At the ML-DFT (r2SCAN) level, Ca$_{2}$GdAg$_{5}$S$_{6}$ (C2/m, No. 12) shows a polaron effective mass m*$_{p}$ (electron) of 0.60 m_e.
At the ML-DFT (r2SCAN) level, TlLaO$_{3}$ (Pnma, No. 62) shows a polaron effective mass m*$_{p}$ (electron) of 0.64 m_e.
At the ML-DFT (r2SCAN) level, Cs$_{3}$K$_{3}$Fe$_{2}$O$_{6}$ (P1, No. 1) shows a polaron effective mass m*$_{p}$ (electron) of 1.17 m_e.
At the ML-DFT (r2SCAN) level, RaCd2F6 (P-31m) shows a polaron effective mass m*$_{p}$ (electron) of 1.42 m_e.
According to ML-DFT (r2SCAN), Ag$_{2}$MgSiS$_{4}$ (I$\bar{4}$2m, No. 121) has a polaron effective mass m*$_{p}$ (electron) of 0.275 m_e.
According to ML-DFT (r2SCAN), MnAlTl$_{5}$Cl$_{10}$ (Pbcm, No. 57) has a polaron effective mass m*$_{p}$ (electron) of 1.89 m_e.
According to ML-DFT (r2SCAN), SrY$_{2}$S$_{4}$ (Pnma, No. 62) has a polaron effective mass m*$_{p}$ (electron) of 0.82 m_e.
According to ML-r²SCAN+rVV10 and r²SCAN, Pb$_{2}$CdS$_{3}$ (P3m1, No. 156) has a polaron effective mass m*$_{p}$ (electron) of 0.302 m_e.
According to ML-r²SCAN+rVV10 and r²SCAN, Sr$_{2}$BiGaTe$_{5}$ (Cmm2, No. 35) has a polaron effective mass m*$_{p}$ (electron) of 0.216 m_e.
According to ML-DFT (r2SCAN), RbAlO2 (Fd-3m) has a polaron effective mass m*$_{p}$ (electron) of 0.81 m_e.
According to ML-DFT (r2SCAN), Y$_{2}$GaAlO$_{6}$ (C2/m, No. 12) has a polaron effective mass m*$_{p}$ (electron) of 1.05 m_e.
According to ML-DFT (r2SCAN), Ba$_{2}$LaPuO$_{6}$ (C2/m, No. 12) has a polaron effective mass m*$_{p}$ (electron) of 8.5 m_e.